{"formula": "TiO2 (100) (P4_2/mnm) with a half-Heusler ZrCoBi (100) overlayer", "xc": "ML-r2SCAN+rVV10 with HSE06 band edges", "CBM of the film relative to the substrate [eV]": 0.29}